To the reader: each result here is what a machine-learned model estimates the named functional would give, not a calculation or measurement. Some random noise has been added.

Applied to SiGe, ordered as zinc blende (the real alloy is random) with a single C atom replacing Si sitting right next to Pd at an interstitial site, estimated HSE06 gives the neutral-state binding energy as 0.3 eV.
Turning to an extra N atom between lattice sites held at the vacancy-dopant cluster AsV in silicon (remark: all defects neutral), the estimated HSE06 stepwise interstitial binding energy amounts to 4.1 eV.
Within estimated HSE06, the binding energy (neutral pair relative to its separate neutral parts, positive if bound) for germanium with La on a host lattice site sitting right next to substitutional Fe on the Ge site comes to 1.60 eV.
The estimated HSE06 pair stabilization energy (energy saved by combining two neutral defects into a neutral complex) for SiGe containing the Li interstitial and Pt on the Ge sublattice as nearest neighbours is 1.5 eV.
[estimated HSE06] The neutral-pair binding energy (positive when the pair is more stable than its separate neutral parts) for a defect pair in SiGe, ordered as zinc blende (the real alloy is random) with the H_i defect next to a single S interstitial is 1.2 eV.
Density functional theory with estimated HSE06 puts the neutral-state binding energy for SiGe, ordered as zinc blende (the real alloy is random) containing a single Re atom replacing Ge and the Ga_Si substitutional defect as nearest neighbours at 0.0 eV.
As for Bi substituting for Ge and one C atom in place of a host Ge atom on neighbouring sites in SiGe, ordered as zinc blende (the real alloy is random), the complex binding energy (sum of the two neutral formation energies minus that of the neutral pair) with estimated HSE06 comes out at 0.1 eV.
For the overall binding energy of the vacancy-centred NSn3V cluster in silicon (remark: all defects neutral), estimated HSE06 yields 5.2 eV.
Using estimated HSE06, we find that the total cluster binding energy for the vacancy-dopant cluster P2TeV in Ge (Fd-3m) (remark: all defects neutral) is 4.97 eV.
Within estimated HSE06, the interstitial trapping energy for an extra Ni atom between lattice sites attached to the SeV complex in germanium (remark: all defects neutral) comes to 2.9 eV.
Using estimated HSE06, we find that the binding energy (drop in energy from two distant neutral defects to one neutral pair) for F at a site normally held by Ge with Nb occupying one Si site as its nearest neighbour in SiGe (F-43m) is about 2.58 eV.
Based on estimated HSE06, the interstitial trapping energy for the vacancy-dopant cluster SV in Ge (Fd-3m) after capturing Au at an interstitial site (remark: all defects neutral) is estimated at about 4.0 eV.
Estimated HSE06 predicts the neutral-state binding energy for substitutional Br next to Bi on the Ge sublattice in Ge (Fd-3m) to be about 1.7 eV.
The estimated HSE06 result for the pair binding strength (energy by which the neutral pair lies below its separate neutral constituents) of a defect pair in Ge (Fd-3m) with the Mo_Ge substitutional defect next to substitutional S is 2.09 eV.
With the estimated HSE06 functional, the cluster binding energy (isolated neutral vacancy and dopants minus the neutral cluster) for a vacant site bordered by one Al and three Ge in substitutional positions in silicon works out to 3.10 eV.
